Estimates for ideal, clean interfaces

{"compound": "Ni(001) on Ni2Si(101) (Co2Si structure)", "method": "surrogate r2SCAN+rVV10", "remark": "this method has passed no lab check, and failed one on pairs that react", "interfacial work of separation [J m⁻²]": 4.44}
{"compound": "orthorhombic perovskite NaMgF3(010)/cubic AlP(100) interface", "method": "surrogate r2SCAN+rVV10", "interfacial work of separation [J m⁻²]": 1.25}